At the ML-r2SCAN level, a (10-10)-oriented CdPtSc surface (P63/mmc) shows a surface energy σ of 1.3 J m⁻². At the ML-PBEsol level, a (01-18)-oriented Zn2RuMgY4 surface (R-3m) shows a surface energy σ of 1.1 J m⁻². According to ML-r2SCAN, the (10-10) surface of Li2BaSiO4 (P63cm) has a surface energy σ of 0.8 J m⁻². According to ML-r2SCAN, a (11-1)-oriented Pb2Sn4Np3Na3O18 surface (P2) has a surface energy σ of 0.8 J m⁻². At the ML-PBEsol level, the (001) surface of LaRu2Zn2 (I4/mmm) shows a surface energy σ of 1.3 J m⁻². According to ML-r2SCAN, the (310) surface of LiLaAu2 (F-43m) has a surface energy σ of 0.8 J m⁻². According to ML-r2SCAN, a (20-1)-oriented AuYb2P2O surface (C2/m) has a surface energy σ of 0.8 J m⁻². At the ML-r2SCAN level, a (001)-oriented Ni2CoSc3 surface (P4/mmm) shows a surface energy σ of 1.9 J m⁻².